ML-rev-vdW-DF2 predicts that Li3AgS2 (Ibam) has a formation energy of -1.07 eV per atom.
ML-r2SCAN+rVV10 with HSE06 band edges predicts that a Cs vacancy in CsKSn2As2 (Amm2, #38) (in the growth that favours it most) (remark: further charges may be stable) has a formation energy ΔEf with the Fermi level at the center of the bandgap of 0.48 eV.